A fitted model's guesses for materials that may not exist (not simulated directly).

We ran ML-r2SCAN+rVV10 on a-Ag2Ge60Se38 (remark: a learned potential made the glass) and found that its density is 5.00 g/cm³.

When Zr2GaSiAs4 (Fm-3m, cubic) is calculated with ML-DFT (r2SCAN), the formation energy is -0.53 eV per atom.

When a neutral Sn vacancy in ZrSn2 (P6422) (Sn-rich) is calculated with ML-DFT (r2SCAN), the formation energy is 1.80 eV.

When an amorphous SiO2/HfO2 gate stack with 75% Al–25% Te oxide dipole layer is calculated with ML-DFT (r2SCAN) (remark: a learned potential made the glass; this method failed a lab check; the HfO2 is largely crystalline), the threshold shift is -0.069 V.

We ran ML-DFT (r2SCAN) on an Os/H-terminated diamond(111) Schottky junction and found that its interface energy is 2.56 J/m².

We ran ML-DFT (r2SCAN) on Sc2Mo (P6/mmm, hexagonal) and found that its phonon-limited resistivity at 300 K is 71 μΩ cm.

When CaZn2F6 (P-31m, trigonal) is calculated with ML-DFT (r2SCAN), the static dielectric constant is 7.1.

When Sr3MgOS3 (P4/nmm, tetragonal) is calculated with ML-r2SCAN+rVV10, the shear modulus is 36.9 GPa.

We ran ML-r2SCAN+rVV10 with HSE06 band edges on Ta(110) on top of rock salt-type LiF(110) and found that its electron barrier is 4.87 eV.

We ran ML-r2SCAN+rVV10 with HSE06 band edges on Pm-3m YPt3(100) on Fm-3m AgCl(100) (remark: this method failed a lab check) and found that its electron barrier is 0.56 eV.

When crystalline Zr3TaC4 on amorphous ZrO2 is calculated with ML-DFT (r2SCAN) (remark: a learned potential made the glass), the unrelaxed work of separation is 1.98 J/m².

We ran ML-r2SCAN, quasi-harmonic to first order on LiZnBe2AlS5 (P1, triclinic) and found that its mean linear thermal expansion at 300 K by r2SCAN is 7.7 10⁻⁶/K.

We ran ML-DFT (r2SCAN) on Ag3NiF7 (Cm, monoclinic) and found that its shear modulus is 16.7 GPa.

When the tetragonal LaOBr(001)/monoclinic As2Se3(010) heterojunction is calculated with ML-r2SCAN+rVV10 with HSE06 band edges, the valence offset (film less substrate) is -2.05 eV.

When hexagonal SrIn2P2(10-10) on an orthorhombic Ca2SnO4(010) substrate is calculated with ML-r2SCAN+rVV10 (remark: this method failed a lab check), the work of separation is 1.09 J/m².

When Na2FeSn(PO4)3 (Cc, monoclinic) is calculated with ML-PBE0, the electronic permittivity is 2.76.